A fitted model's guesses for possibly hypothetical materials (not simulated directly):

Calculations on Ge3Nb4O49Sc6Zr12 (P-1, No. 2) with ML-r²SCAN yield a m_e* of 4.5 m_0. With ML-r²SCAN, we obtain for CsPaCdMoCl6F7 (P-31c) a m_e* of 22.9 m_0.